Rough figures, taken from calculations and perturbed at random

diamond cubic elemental silicon in Fd-3m, no. 227, complex formed by a N interstitial defect and Sn at a substitutional site ($\mathrm{N_{i}}$–$\mathrm{Sn_{Si}}$)
functional: approximate HSE
transition level above valence band (0/-1): 0.85 eV

wurtzite AlN in P63mc, Li on Al's site next to Y on Al's site
functional: approximate HSE
binding energy (positive if they attract) (Fermi level at mid-gap): 0.35 eV

beta-Ga2O3 in C2/m, Sn on Ga's site next to a vacancy of O
functional: approximate HSE
remark: Sn_Ga–v_O(+3) has rearranged away from the named sites
binding energy (positive if they attract) (Fermi level at the host's own trapped hole's level): -0.79 eV

orthorhombic hafnium(IV) oxide in Pca2$_{1}$, no. 29, complex formed by a Si substitutional on Hf and a C substitutional on O ($\mathrm{Si_{Hf}}$–$\mathrm{C_{O}}$)
functional: approximate HSE
transition level above valence band (+4/+2): 3.06 eV

θ-aluminum(III) oxide in C2/m, no. 12, Hf substitutional on Al ($\mathrm{Hf_{Al}}$)
functional: approximate HSE
transition level below conduction band (0/-1): 0.79 eV

4H-carborundum in P6$_{3}$mc, no. 186, complex formed by a vacancy on the C sublattice and a Si-on-C antisite ($\mathrm{V_{C}}$–$\mathrm{Si_{C}}$)
functional: approximate HSE
remark: Si_C–v_C(-2) can rearrange into a lower defect; Si_C–v_C can rearrange into a lower defect
binding energy (positive if they attract) (Fermi level at the conduction band's bottom): 0.73 eV

zincblende SiGe in F-43m, no. 216, complex formed by a vacancy on the Si sublattice and a vacancy on the Si sublattice ($\mathrm{V_{Si}}$–$\mathrm{V_{Si}}$), an ordered alloy
functional: approximate HSE
remark: v_Si–v_Si(+1) can rearrange into a lower defect; v_Si–v_Si can rearrange into a lower defect
binding energy (positive if they attract) (v_Si(0) + v_Si(+1) → v_Si–v_Si(+1)): 0.72 eV

hexagonal lanthanum sesquioxide, La-vacancy-assisted migration of La-site Sn, q = -2
functional: approximate HSE
migration barrier (within the (0 0 1) plane): 1.17 eV

baddeleyite (zirconium(IV) oxide), complex formed by a Mg substitutional on Zr and a Mg substitutional on Zr ($\mathrm{Mg_{Zr}}$–$\mathrm{Mg_{Zr}}$)
functional: approximate HSE
binding energy (positive if they attract) (Mg_Zr(-2) + Mg_Zr(-2) → Mg_Zr–Mg_Zr(-4)): -0.54 eV

beta-trisilicon tetranitride in P6$_{3}$/m, no. 176, complex formed by a H interstitial defect and a C substitutional on N ($\mathrm{H_{i}}$–$\mathrm{C_{N}}$)
functional: approximate HSE
binding energy (positive if they attract) (Fermi level at the conduction band's bottom): 0.04 eV

rhombohedral lanthanum aluminium oxide in R-3c, no. 167, complex formed by a N substitutional on O and a Mg substitutional on Al ($\mathrm{N_{O}}$–$\mathrm{Mg_{Al}}$)
functional: approximate HSE
binding energy (positive if they attract) (Mg_Al(-1) + N_O(0) → Mg_Al–N_O(-1)): 0.2 eV

hexagonal boron nitride, complex formed by a vacancy on the N sublattice and a B-on-N antisite ($\mathrm{V_{N}}$–$\mathrm{B_{N}}$)
functional: approximate HSE
remark: B_N–v_N(-1) has rearranged away from the named sites; B_N–v_N(-2) has rearranged away from the named sites
transition level below conduction band (-1/-2): 0.48 eV

zinc-blende GaAs in F-43m, Cu on Ga's site next to Sn on Ga's site
functional: approximate HSE
binding energy (positive if they attract) (Fermi level at the valence band's top): 0.26 eV

CuAu-I ordered InGaAs$_{2}$, complex formed by a vacancy on the As sublattice and a Be substitutional on Ga ($\mathrm{V_{As}}$–$\mathrm{Be_{Ga}}$), an ordered alloy
functional: approximate HSE
binding energy (positive if they attract) (between neutral defects): 1.16 eV

wurtzite zinc monoxide, complex formed by a N substitutional on O and a Cu substitutional on Zn ($\mathrm{N_{O}}$–$\mathrm{Cu_{Zn}}$)
functional: approximate HSE
binding energy (positive if they attract) (between neutral defects): 0.3 eV

wurtzite GaN in P63mc, C on Ga's site next to a vacancy of N
functional: approximate HSE
remark: C_Ga–v_N can rearrange into a lower defect
binding energy (positive if they attract) (C_Ga(+1) + v_N(0) → C_Ga–v_N(+1)): 2.06 eV

quartz-type germanium(IV) oxide, complex formed by a vacancy on the O sublattice and an Y substitutional on Ge ($\mathrm{V_{O}}$–$\mathrm{Y_{Ge}}$)
functional: approximate HSE
remark: the host may rearrange around Y_Ge–v_O(-1)
transition level above valence band (+1/-1): 4.05 eV

rutile tin(IV) oxide in P4$_{2}$/mnm, no. 136, complex formed by a Sb substitutional on Sn and a N substitutional on O ($\mathrm{Sb_{Sn}}$–$\mathrm{N_{O}}$)
functional: approximate HSE
remark: N_O–Sb_Sn(+6) may not be converged; the host may rearrange around N_O–Sb_Sn(+6)
transition level below conduction band (+6/+1): 2.28 eV

HfZrO4 in Pc, W on Hf's site next to a vacancy of Zr, an ordered alloy
functional: approximate HSE
remark: some electrons of W_Hf–v_Zr(-7) may be the host's own; W_Hf–v_Zr(-7) may not be converged; some electrons of W_Hf–v_Zr(-8) may be the host's own; W_Hf–v_Zr(-8) may not be converged; the host may rearrange around W_Hf–v_Zr(-8); a level of W_Hf–v_Zr may be missing
transition level above valence band (-7/-8): 5.71 eV

alpha-quartz silicon(IV) oxide in P3$_{2}$21, no. 154, complex formed by a Sn substitutional on Si and a C substitutional on O ($\mathrm{Sn_{Si}}$–$\mathrm{C_{O}}$)
functional: approximate HSE
binding energy (positive if they attract) (C_O(0) + Sn_Si(0) → C_O–Sn_Si(0)): 0.27 eV

zinc-blende CdTe in F-43m, Na on Cd's site next to Na on Cd's site
functional: approximate HSE
remark: a lower state of Na_Cd–Na_Cd(0) may be missing
binding energy (positive if they attract) (Fermi level at the valence band's top): 0.64 eV

diamond (carbon), complex formed by O at a substitutional site and Mg at a substitutional site ($\mathrm{O_{C}}$–$\mathrm{Mg_{C}}$)
functional: approximate HSE
binding energy (positive if they attract) (Mg_C(-2) + O_C(0) → Mg_C–O_C(-2)): 4.92 eV

c-diindium trioxide, complex formed by a W substitutional on In and a C substitutional on O ($\mathrm{W_{In}}$–$\mathrm{C_{O}}$)
functional: approximate HSE
remark: a level of C_O–W_In may be missing
binding energy (positive if they attract) (between neutral defects): 2.47 eV

garnet Y$_{3}$Al$_{5}$O$_{12}$, diffusion of interstitial He, q = 0
functional: approximate r²SCAN
migration barrier (along [1 -1 1]): 1.5 eV